Rough figures, taken from calculations and perturbed at random

crystal, symmetry, case, functional, (-1/-2) level measured from the valence band maximum [eV]
HfO2, Pca21, complex of Si at a Hf site and Ti replacing a Hf atom, approximate HSE06, 5